# Values estimated by a neural network for known or invented materials

Calculations on AlGaMg₄Zn₂ in R3̄m with ML-r2SCAN yield an Im ε_inter at ħω = 0.75 eV of 45. With ML-r2SCAN+U, we obtain for Ni2CrO6 in I-4m2 a magnetic moment of 0.01 μB/atom. Calculations on AsB₈O₂₄Sb₇Sr₂₄ in P3̄m1 with ML-r2SCAN yield a reflectance R (hν < Eg) of 0.14. With ML-r2SCAN+rVV10 with HSE06 band edges, we obtain for monoclinic CaGa₄O₇(201̄) covered by hexagonal boron nitride (0001) a conduction band step from CaGa₄O₇ to BN of 2.0 eV. With ML-r2SCAN, we obtain for Zr4Mn in Imma an optical reflectivity R at 450 nm of 55 %. With ML-r2SCAN, we obtain for MgPd₄Sr₂Tl₃ in P4̄m2 an elastic stiffness C44 of 14 GPa. Calculations on CrFe₂O₁₃Sr₆Ta in P2₁/m with ML-r2SCAN+U yield a B/G of 1.8. With ML-r2SCAN+rVV10, we obtain for AgNbS₄Si in P2/m a ν of 0.31.